(010)-oriented In3CdAs3Te surface [Pmn21] by ML-DFT-r2SCAN → IP 5.11 eV
GaAlS3 [Cc], (010) surface by ML-DFT-r2SCAN → IP 6.36 eV
calcium mercury telluride (CaHgTe2) [P21/c], (102)-oriented surface by ML-r2SCAN+rVV10 → IP 5.18 eV
cesium fluoride (CsF) [Fm-3m], (100)-oriented surface by ML-DFT-r2SCAN → IP 5.71 eV